Machine-learning estimates, not calculations

AgIn5Se8(001) (P-42m) with a PbZrO3(001) (Pbam) overlayer; surrogate r²SCAN+rVV10; work of separation (WoS): 0.69 J m-2
Pd(111) (Fm-3m) with a TiRu(110) (Pm-3m) overlayer; surrogate r²SCAN+rVV10; work of separation (WoS): 4.97 J m-2
PbO(100) (Pbcm) with a Pd3Te2(010) (Cmcm) overlayer; surrogate r²SCAN+rVV10 (remark: this method failed a lab check: work of separation); work of separation (WoS): 0.63 J m-2
Im-3m Fe(110) on I41/a SrMoO4(001); surrogate r²SCAN+rVV10 (remark: this method failed a lab check: work of separation); work of separation (WoS): 1.3 J m-2
MgSiAs2(110) (I-42d) with a Co2MnSi(110) (Fm-3m) overlayer; surrogate r²SCAN+rVV10 (remark: this method failed a lab check: work of separation); work of separation (WoS): 1.95 J m-2
P42/mnm GeO2(110) on F-43m TiCoSb(110); surrogate r²SCAN+rVV10; work of separation (WoS): 1.47 J m-2
rock salt-structured CaO(110) with an Ag(111) overlayer; surrogate r²SCAN+rVV10 (remark: this method failed a lab check: a work of adhesion's change between two substrates); interfacial cleavage energy: 1.21 J m-2
RbGeI3(110) (Pm-3m) with a NiFe2O4(100) (Imma) [spinel (110)] overlayer; surrogate r²SCAN+rVV10; work of separation (WoS): 0.6 J m-2